Crystal & Symmetry & Case & Method & Remark & Result \\
\hline
ZrSe2 monolayer on an Os(10-10) electrode & - & - & ML-r2SCAN+rVV10 & - & unrelaxed work of separation 1.67 J/m² \\
monoclinic Pb5Zr4SiO15 & Cm & missing Si atom (v(Si)) & ML-r2SCAN with HSE06 band edges & further charges may be stable & transition level above valence band (+1/0) 0.77 eV \\
hexagonal MoTe2 (molybdenum ditelluride) & P63/mmc & Zr-for-Mo substitution (Zr(Mo)), in the growth limit that most favours this defect & ML-r2SCAN+rVV10 with HSE06 band edges & further charges may be stable & formation energy with Fermi level in mid gap 1.14 eV \\
a-Al2O3–largely disordered Pb3Ti interface & - & - & ML-DFT-r2SCAN & a learned potential made the glass; this method failed a lab check & effective work function 3.91 eV \\
a-Al2O3–crystalline Nb3ScN4 interface, with 2 interfacial O atoms per nm² & - & - & ML-DFT-r2SCAN & a learned potential made the glass & unrelaxed work of separation 3.04 J/m² \\
orthorhombic Sr3ThSnGe2Bi2O14 & Cmcm & - & ML-r2SCAN+rVV10 & - & mean electron mass 0.68 m_e \\
tetragonal Ti2CaPd & I4/mmm & - & ML-DFT-r2SCAN & - & energy of formation -0.21 eV/atom \\
orthorhombic C5H7BrO2 & P212121 & - & ML-DFT-HSE06 & - & electronic permittivity 2.58 \\
rhombohedral KHoS2(10-11) on top of hexagonal CdSe(11-20), coincidence cell 2 & - & - & ML-r2SCAN+rVV10 with HSE06 band edges & 4f levels left out & valence offset (film less substrate) -0.25 eV \\
tetragonal Al8Mo4Pt3 & I4/mmm & - & ML-DFT-r2SCAN & - & shear modulus 102 GPa \\
Mg6SiSnO2 & Pm-3m & - & ML-DFT-r2SCAN & - & mean linear thermal expansion at 300 K 15.8 ppm/K \\
a-C51H22Si27 (ρ = 2.812 g/cm³) & - & - & ML-r2SCAN+rVV10 & a learned potential made the glass & formation energy 0.23 eV/atom \\
film of tetragonal MgGeP2(110) on tetragonal AlInP2(112) [zincblende (110)], coincidence cell 3 & - & - & ML-r2SCAN+rVV10 & this method failed a lab check & work of separation 1.91 J/m² \\
LiIn5S8 & R-3m & interstitial Li & ML-DFT-HSE06 & further charges may be stable & transition level above valence band (+1/0) 1.56 eV \\
tetragonal Sr4LaAsSe4 & I4/mmm & temperature: 300 & ML-r2SCAN+rVV10 & - & mean lattice thermal conductivity with one isotope of each element at 300 K by the Boltzmann equation in r2SCAN 7.8 W/(m K) \\
IrO2 on α-Ga2O3(11-20) & - & - & ML-DFT-r2SCAN & - & interface energy 1.22 J/m² \\
amorphous SiO2–HfO2 dielectric stack incorporating a layer of La–U–O with cation fractions of 50% La and 50% U & - & - & ML-DFT-r2SCAN & a learned potential made the glass; this method failed a lab check; the HfO2 is largely crystalline & threshold shift -0.327 V \\
monoclinic BaZnTiF7 & P21/c & - & ML-r2SCAN+U & - & mean electron mass 35 m_e \\
tetragonal Al2Zn2GaNi5 & P4/mmm & - & ML-DFT-r2SCAN & - & shear modulus 56 GPa \\
NiAl(110) on BeO(11−20) (wurtzite structure) & - & - & ML-r2SCAN+rVV10 & this method failed a lab check & work of separation 0.58 J/m² \\
orthorhombic Cu2CdGeSe4 (copper cadmium germanium selenide) & Pmn21 & pair of Cu_Cd and Cd_Cu antisite defects, charge: 0 & ML-DFT-r2SCAN & - & energy to exchange two nearby atoms 0.25 eV \\
tetragonal Pd5HgAs & P4/mmm & - & ML-DFT-r2SCAN & - & phonon-limited resistivity at 300 K 9.5 μΩ cm \\
Ag(I) alloy at 450 K & - & - & ML-DFT-r2SCAN & - & free energy of segregation to grain boundaries -0.67 eV \\
monoclinic MgSi6Ru4O22 & P21/c & - & ML-PBEsol+U & - & static permittivity 12.4 \\